Crystal	Symmetry	Method	Remark	Maximum zone-center phonon frequency (no LO-TO splitting) [cm⁻¹]
ordered Te2.25S0.75As2	R-3m, No. 166	ML-r2SCAN+rVV10	without LO-TO splitting	262